Estimated by a model fitted to DFT

crystal; theory; remark; result
monoclinic gadolinium tantalate (010) covered by cubic Co2MnSi(111); ML-r2SCAN+rVV10; this method failed a lab check: work of separation; separation work 1.57 J/m2
ruthenium aluminide (110)/rock salt-structured calcium oxide (001); ML-r2SCAN+rVV10; this method failed a lab check: a work of adhesion's change between two substrates; ideal work of separation (W_sep) 1.06 J/m2
cubic magnesium indium sulfide (100) covered by cubic gold(111); ML-r2SCAN+rVV10; this method failed a lab check: work of separation; separation work 0.86 J/m2
cubic PtIn2(111) covered by hexagonal Ru7B3(10-10); ML-r2SCAN+rVV10; -; separation work 3.02 J/m2
tetragonal hafnium dihydride (101) covered by hexagonal LaZn5(11-21); ML-r2SCAN+rVV10; -; separation work 2 J/m2
tetragonal potassium tetrachloropalladate(II) (100) covered by cubic aluminum arsenide (111)B; ML-r2SCAN+rVV10; -; separation work 0.45 J/m2
I4/mmm In(110) on Cmcm Pd3S(111); ML-r2SCAN+rVV10; -; separation work 2.84 J/m2
orthorhombic copper germanide (001) covered by cubic copper(111); ML-r2SCAN+rVV10; -; separation work 2.98 J/m2
rhombohedral PdCoO2(01-15) covered by tetragonal Mn2Au(110); ML-r2SCAN+rVV10; -; separation work 2.89 J/m2
tetragonal Zr5Te4(100) covered by tetragonal NbRu(101); ML-r2SCAN+rVV10; -; separation work 1.82 J/m2
P63/mmc Tc(10-10) on I23 Bi12SiO20(110); ML-r2SCAN+rVV10; this method failed a lab check: work of separation; separation work 2.01 J/m2
tetragonal molybdenum monoboride (001) covered by cubic TiRe(110); ML-r2SCAN+rVV10; -; separation work 5.88 J/m2
cubic carbon(111) covered by cubic iron(111); ML-r2SCAN+rVV10; this method failed a lab check: work of separation; separation work 3.98 J/m2
Cmcm ZrSi(001) on Fd-3m Gd2Ti2O7(110); ML-r2SCAN+rVV10; this method failed a lab check: work of separation; separation work 1.73 J/m2
hexagonal hafnium diboride (0001) covered by hexagonal holmium(0001); ML-r2SCAN+rVV10; -; separation work 4.71 J/m2
orthorhombic magnesium silicon nitride (010) covered by cubic lithium selenide (111); ML-r2SCAN+rVV10; -; separation work 1.01 J/m2
cubic trinickel silicide (100) covered by orthorhombic SRO(010); ML-r2SCAN+rVV10; -; separation work 3.52 J/m2
orthorhombic barium cerate (001) covered by cubic iron rhodium (100); ML-r2SCAN+rVV10; this method failed a lab check: work of separation; separation work 2 J/m2
orthorhombic Si2CN4(100) covered by cubic SrHg(110); ML-r2SCAN+rVV10; this method failed a lab check: work of separation; separation work 1.37 J/m2
cubic cadmium fluoride (111) covered by orthorhombic molybdenum diphosphide (010); ML-r2SCAN+rVV10; this method failed a lab check: work of separation; separation work 0.93 J/m2
I41/amd Sn(110) on Pmmn Ag3Sn(100); ML-r2SCAN+rVV10; -; separation work 1.32 J/m2
cubic ErMg(100) covered by cubic tantalum(110); ML-r2SCAN+rVV10; -; separation work 2.95 J/m2
monoclinic tricalcium tungstate (010) covered by cubic gallium phosphide (110); ML-r2SCAN+rVV10; -; separation work 1.38 J/m2
rhombohedral yttrium oxyfluoride (01-12) covered by hexagonal gallium nitride (0001)B; ML-r2SCAN+rVV10; -; separation work 1.24 J/m2